a dihafnium silicide contact on indium phosphide (001) was studied in ML-r²SCAN with HSE06 band edges (remark: this method failed a lab check), where its electron barrier equals 0.36 eV.